Formula	Symmetry	System	Method	Remark	ΔEf(q = -1) with the Fermi energy at the VBM [eV]
Ca2AgBiTe4	Fmm2	F on Te's site, in the growth that favours it most	ML-r2SCAN with HSE06 band edges	further charges may be stable	2.7
Ga4Sb3As	I-42m, No. 121	phosphorus replacing antimony (PSb), in the growth that favours it most	ML-r2SCAN+rVV10 with HSE06 band edges	further charges may be stable	1.6
Ga2Ca5P6	Pbam, No. 55	magnesium replacing gallium (MgGa), in the growth that favours it most	ML-r2SCAN+rVV10 with HSE06 band edges	further charges may be stable	0.7
BaGeAs2O8	C2/m, No. 12	fluorine replacing oxygen (FO), in the growth that favours it most	ML-r2SCAN with HSE06 band edges	further charges may be stable	4.6
CuAlP2Se6	R3	N on Se's site, in the growth that favours it most	ML-r2SCAN+rVV10 with HSE06 band edges	further charges may be stable	3.0
GaHg2BS4	I-4, No. 82	silicon replacing gallium (SiGa), in the growth that favours it most	ML-r2SCAN with HSE06 band edges	further charges may be stable	3.2
orthorhombic perovskite InPrO3	-	iron replacing indium (FeIn), in the growth that favours it most	ML-r2SCAN with HSE06 band edges	further charges may be stable	3.9
Ga3Sr3SbSi2O14	P321, No. 150	aluminum replacing silicon (AlSi), in the growth that favours it most	ML-r2SCAN with HSE06 band edges	further charges may be stable	3.1
Cu2HgSiSeS3	Cm	Cu vacancy, in the growth that favours it most	ML-r2SCAN with HSE06 band edges	further charges may be stable	1.0
Bi2Te3	C2/m, No. 12	chlorine replacing tellurium (ClTe), in the growth that favours it most	ML-r2SCAN+rVV10 with HSE06 band edges	further charges may be stable	1.5
ZrLiGeClO6	P63mc, No. 186	oxygen self-interstitial (O(i)), in the growth that favours it most	ML-r2SCAN with HSE06 band edges	further charges may be stable	5.3
GaInAg2Te4	I-4, No. 82	nitrogen replacing tellurium (NTe), in the growth that favours it most	ML-r2SCAN+rVV10 with HSE06 band edges	further charges may be stable	3.4
Bi2Se2S	Pnma, No. 62	arsenic replacing sulfur (AsS), in the growth that favours it most	ML-r2SCAN+rVV10 with HSE06 band edges	further charges may be stable	1.5
ZrMgBi2O6	R3, No. 146	gadolinium replacing zirconium (GdZr), in the growth that favours it most	ML-r2SCAN with HSE06 band edges	further charges may be stable	1.8
IrIn3O6	Ia-3, No. 206	vanadium replacing iridium, in the growth that favours it most	ML-r2SCAN with HSE06 band edges	further charges may be stable	2.9
InCdPO	R3m, No. 160	hydrogen in an interstitial position (H(i)), in the growth that favours it most	ML-r2SCAN+rVV10 with HSE06 band edges	further charges may be stable	2.7